Within ML-r²SCAN+rVV10 with HSE06 band edges, I4/mmm Mn2Au(110) on I-4 ZnAl2Te4(001) (remark: this method failed a lab check) is found to have an Ec − EF at the interface of 1.2 eV. Zn (0001)/CsO (011) was studied in ML-r²SCAN+rVV10 with HSE06 band edges (remark: this method failed a lab check), where its Ec − EF at the interface equals 2.6 eV. Fm-3m NbN(100) on F-43m InAs(110) was studied in ML-r²SCAN+rVV10 with HSE06 band edges (remark: this method failed a lab check), where its Ec − EF at the interface equals -0.3 eV. IrO2 (100)/Cu3NbS4 (100) was studied in ML-r²SCAN+rVV10 with HSE06 band edges (remark: this method failed a lab check), where its Ec − EF at the interface equals 1.5 eV. P63/mmc NiSb(10-11) on P-3m1 SrZn2As2(0001) was studied in ML-r²SCAN+rVV10 with HSE06 band edges (remark: this method failed a lab check), where its Ec − EF at the interface equals 0.7 eV. Within ML-r²SCAN+rVV10 with HSE06 band edges, WC (10-10)/hexagonal GaN (10-10) (remark: this method failed a lab check) is found to have an Ec − EF at the interface of 1.0 eV. Within ML-r²SCAN+rVV10 with HSE06 band edges, ZrRu (111)/InSb (110) (remark: this method failed a lab check) is found to have an Ec − EF at the interface of -0.2 eV. Ru (10-10)/WSe2 (0001) was studied in ML-r²SCAN+rVV10 with HSE06 band edges (remark: this method failed a lab check), where its Ec − EF at the interface equals 0.6 eV.